Estimates for ideal, clean interfaces

Compound & Functional & Remark & Result \\
\hline
BaZnOS(010) [Cmcm] on AgLaOS(001) [P4/nmm] & surrogate r2SCAN+rVV10 & - & ideal work of separation (W$_{sep}$) 0.59 J/m2 \\
Sb$_{2}$Te(0001) [P$\bar{3}$m1] on YAg(110) [Pm$\bar{3}$m] & surrogate r2SCAN+rVV10 & - & ideal work of separation (W$_{sep}$) 1.74 J/m2 \\
Sb(0001) on a PbWO$_{4}$(101) (scheelite structure) substrate & surrogate r2SCAN+rVV10 & this method failed a lab check: a work of adhesion's change between two substrates & separation work 0.24 J/m2 \\
RhSi(111) [P2$_{1}$3] on PbF$_{2}$(111) [Fm$\bar{3}$m] & surrogate r2SCAN+rVV10 & this method failed a lab check: work of separation & ideal work of separation (W$_{sep}$) 0.79 J/m2 \\
TiTc(100) [Pm$\bar{3}$m] on Ni$_{3}$P(110) [I$\bar{4}$] & surrogate r2SCAN+rVV10 & - & ideal work of separation (W$_{sep}$) 4.3 J/m2 \\
Ta$_{2}$N(0001) [P$\bar{3}$1m] on GaN(0001)B [P6$_{3}$mc] & surrogate r2SCAN+rVV10 & this method failed a lab check: work of separation & ideal work of separation (W$_{sep}$) 4.41 J/m2 \\
GaS(0001) [P6$_{3}$/mmc] on Nb$_{2}$O$_{5}$(001) [C2/c] & surrogate r2SCAN+rVV10 & - & ideal work of separation (W$_{sep}$) 0.21 J/m2 \\
Sc$_{3}$InN(111) [Pm$\bar{3}$m] on Na$_{2}$Se(111) [Fm$\bar{3}$m] & surrogate r2SCAN+rVV10 & this method failed a lab check: work of separation & ideal work of separation (W$_{sep}$) 0.86 J/m2 \\